Estimates, from a fitted model

For each compound: ML-estimated thermal conductivity λ [W/(m K)]; ML-estimated fusion temperature [K]
Gd3TeI3, 0.80 1400
Gd2Ru, 9.0 1300
Al0.93B1.8Fe0.2, 42.2 1700
tetragonal ZnSnP0.4As1.6 (No. 122), 2.88 1100
Ca0.3Ba0.7SiN2Yb0.02O0.03, 4.29 2000
C2SeNOF, 1.89 400
Cd3SeO2, 3.97 1500
Mg2Si2C, 8.8 1400
ordered Mg2Si0.25Sn0.75, 3.84 1100
Sr2Zn2GeAs4, 1.48 1400
RbInNiF6, 2.06 1300
K2Sc4Ge2O11, 3.80 1900
TbMg1.9Zn0.1Bi2, 2.44 1200
AgCr1.23Sn0.77S4, 1.01 1300
HfS5, 5.1 950
Ho3B5O12, 7.6 1800
Ga0.1Al0.9Cl3, 1.48 410
AgLuS2, 1.24 1500
LaSbW3S2O10, 1.48 1200
Ir0.8Ru0.2, 121 2500
Li0.67Ag0.33InSe2, 1.38 1100
Al4RuSe8, 1.56 1300
La2ScAlO6, 4.22 2500
Ga0.85Al0.15Te, 3.92 1000